{"formula": "YSbO4", "sg": "P2/c", "case": "(010) face", "xc": "ML-r2SCAN+rVV10", "IP [eV]": 7.92}
{"formula": "BiZr4N2S", "sg": "P-3m1", "xc": "ML-r²SCAN", "plasma energy [eV]": 4.31}
{"formula": "Ca(111) in contact with LiF(001)", "xc": "ML-r2SCAN+rVV10", "remark": "this method failed a lab check", "interfacial work of separation [J m-2]": 0.19}
{"formula": "CaY4Fe2Ni2", "sg": "C2/m", "xc": "ML-GGA-PBEsol", "predicted band gap [eV]": 0.00}
{"formula": "W", "sg": "Im-3m", "case": "dilute Rh solute", "xc": "ML-r²SCAN", "dissolution energy from the elemental solute [eV]": 0.97}
{"formula": "Y6Ti21C26", "sg": "Fm-3m", "case": "Y vacancy diffusion, path: the easiest", "xc": "ML-r2SCAN on a learned potential's paths", "barrier height for migration [eV]": 2.66}
{"formula": "InAlP (In content 75%)/GaAsSb (Sb content 87.5%) heterostructure, pseudomorphic on GaAs0.1875Sb0.8125(001)", "xc": "ML-HSE06+SOC", "remark": "this method failed a lab check", "band offset CBM(GaAs0.125Sb0.875) − CBM(In0.75Al0.25P) [eV]": 0.08}
{"formula": "Fm-3m Pd(111)/Ia-3 Sc2O3(110)", "xc": "ML-r2SCAN+rVV10 with HSE06 band edges", "remark": "this method failed a lab check", "n-type SBH [eV]": 2.81}
{"formula": "C15H12N2O4S", "sg": "P-1", "xc": "ML-r2SCAN+rVV10", "bulk modulus K [GPa]": 14.0}
{"formula": "hafnium", "sg": "P6_3/mmc", "case": "Mn as a dilute alloying solute", "xc": "ML-r²SCAN", "dissolution energy from the elemental solute [eV]": 0.42}
{"formula": "Zr2Ag3", "sg": "P4/nmm", "xc": "ML-r²SCAN", "bulk modulus K [GPa]": 116}
{"formula": "LaNiRuAs2", "sg": "P4/nmm", "xc": "ML-r²SCAN", "E_f [eV per atom]": -0.91}
{"formula": "Zr3Cu2PtC2", "sg": "Imm2", "xc": "ML-r²SCAN", "ρ(300 K) [uOhm cm]": 42.0}
{"formula": "C2/m CuAl(001)/Pbca HfO2(010)", "xc": "ML-r2SCAN+rVV10 with HSE06 band edges", "remark": "this method failed a lab check", "n-type SBH [eV]": 1.21}
{"formula": "NiCu7", "sg": "Fm-3m", "case": "neutral Ni vacancy, Ni-rich", "xc": "ML-r²SCAN", "formation energy [eV]": 1.19}
{"formula": "Hf2B2Ru2O", "sg": "I4/mcm", "xc": "ML-r²SCAN", "bulk modulus K [GPa]": 261}